{"compound": "Bi2NiS6Zr", "space_group": "P21/c", "method": "ML-r2SCAN+U", "mean electron effective mass [m_e]": 1.65}
{"compound": "Mo(110) on NbB(010) (CrB structure)", "method": "ML-r2SCAN+rVV10", "remark": "this method failed a lab check", "work of separation [J/m²]": 4.85}
{"compound": "Sr2Ta2O7(010) (Cmcm)/RuSi(110) (P213) heterointerface", "method": "ML-r2SCAN+rVV10 with HSE06 band edges", "valence offset (film less substrate) [eV]": -3.61}
{"compound": "K0.5Ag0.5NbO3/La0.5Y0.5ScO3 on PbZr0.5Ti0.5O3(001)", "method": "an ML model of a dielectric-dependent hybrid with spin–orbit coupling", "remark": "this method failed a lab check", "electron barrier from the first layer into the second [eV]": 3.13}
{"compound": "Ag2As12Fe9Hf3Li4", "space_group": "P3m1", "system": "(11-22) face", "method": "ML-r2SCAN+rVV10", "work function [eV]": 4.32}
{"compound": "Sc4Se3Te3", "space_group": "R3m", "system": "at 300 K", "method": "ML-r2SCAN+rVV10", "isotopically pure lattice thermal conductivity [W/(m K)]": 3.9}
{"compound": "Ga3O6Zr", "space_group": "P21/c", "system": "gallium vacancy (V_Ga)", "method": "ML-r2SCAN with HSE06 band edges", "remark": "further charges may be stable", "transition level above valence band (0/-1) [eV]": 1.20}
{"compound": "MnNa2Np2S6", "space_group": "C2/m", "system": "at 300 K", "method": "ML-r²SCAN", "isotopically pure lattice thermal conductivity [W/(m K)]": 1.83}
{"compound": "a-Ga–Si–Se (5 at.% Ga, 52 at.% Si and 43 at.% Se)", "method": "ML-r2SCAN+rVV10", "remark": "a learned potential made the glass", "formation energy [eV/atom]": -0.19}
{"compound": "Rb2Sc3TcO6", "space_group": "C2/m", "method": "ML-r²SCAN", "mean electron effective mass [m_e]": 2.47}
{"compound": "AgAu8Ga6", "space_group": "R-3", "system": "(10-11) surface", "method": "ML-r²SCAN", "work function [eV]": 4.56}
{"compound": "NiPdTb3", "space_group": "C2/m", "system": "(0 0 1) face", "method": "ML-r²SCAN", "work function [eV]": 3.00}
{"compound": "LuBr3 bilayer", "method": "ML-r2SCAN+rVV10", "remark": "this method failed a lab check", "work of separation [J/m²]": 0.180}
{"compound": "Ag4HgP12", "space_group": "P21/c", "system": "interstitial mercury diffusion, ion charge: 3, path: the easiest", "method": "ML-r2SCAN on a learned potential's paths", "migration barrier [eV]": 0.48}
{"compound": "CaF4Sn", "space_group": "P4/nmm", "method": "ML-r²SCAN", "hole mass [m_e]": 1.99}
{"compound": "amorphous As55Mg45 oxide", "method": "an ML model of a learned potential", "density [g/cm³]": 3.51}
{"compound": "amorphous SiO2/HfO2 with an oxide layer of 75% Ge and 25% Sn", "method": "ML-r²SCAN", "remark": "a learned potential made the glass; this method failed a lab check; the HfO2 is largely crystalline", "threshold shift [V]": -0.081}
{"compound": "Th2ZrAlZn", "space_group": "Cmcm", "system": "(130) surface", "method": "ML-BEEF-vdW, on RPBE's structures", "adsorption energy of O by BEEF-vdW [eV]": -3.08}
{"compound": "As3YZn3", "space_group": "P63/mmc", "system": "thulium dopant on a zinc site (Tm_Zn)", "method": "ML-HSE", "remark": "further charges may be stable; 4f levels left out", "transition level above valence band (+1/0) [eV]": 0.75}
{"compound": "Hf4Ir2Ni5V3", "space_group": "P-3m1", "system": "(0001) face", "method": "ML-GGA-PBEsol", "surface energy [J/m2]": 2.33}
{"compound": "Ir2O12S3", "space_group": "R-3", "method": "ML-r2SCAN+U", "remark": "without LO-TO splitting", "highest zone-center phonon frequency [cm-1]": 1258}
{"compound": "single-layer PtTe2 on a ZrN(100) electrode", "method": "ML-r2SCAN+rVV10 with HSE06 band edges", "remark": "this method failed a lab check", "electron barrier [eV]": 0.60}
{"compound": "Cr3Ga contact on InAs(001)", "method": "ML-r2SCAN with HSE06 band edges", "remark": "this method failed a lab check", "electron barrier [eV]": -0.37}
{"compound": "AlBa4O8Ta", "space_group": "Cmmm", "system": "oxygen self-interstitial (O_i), in the growth that favours it most", "method": "ML-r2SCAN with HSE06 band edges", "remark": "further charges may be stable", "formation energy with Fermi level in mid gap [eV]": 1.85}
{"compound": "CdCu2In2S5", "space_group": "C2221", "system": "(5 1 0) face", "method": "ML-r²SCAN", "surface energy [J/m2]": 0.53}
{"compound": "H in Al at 750 K", "method": "ML-r²SCAN", "free energy of segregation to grain boundaries [eV]": -0.18}
{"compound": "largely disordered Au3Al/a-ZrO2 gate stack", "method": "ML-r²SCAN", "remark": "a learned potential made the glass", "unrelaxed work of separation [J/m²]": 1.74}
{"compound": "AuRe3Se4", "space_group": "P-1", "system": "temperature: 300", "method": "ML-r2SCAN+rVV10", "mean lattice thermal conductivity with one isotope of each element at 300 K by the Boltzmann equation in r2SCAN [W/(m K)]": 2.32}
{"compound": "Ca10N13Nb3Np", "space_group": "C2", "method": "ML-r²SCAN", "bulk modulus [GPa]": 111}
{"compound": "Ga5Sn2", "space_group": "C2/m", "method": "ML-r²SCAN", "formation energy [eV/atom]": 0.12}
{"compound": "Ge(100) (Fd-3m)/ZnFe2O4(111) (Fd-3m) heterointerface", "method": "ML-r2SCAN+rVV10 with HSE06 band edges", "valence offset (film less substrate) [eV]": 2.10}
{"compound": "IrU3", "space_group": "Pm-3n", "method": "ML-r²SCAN", "bulk modulus [GPa]": 164}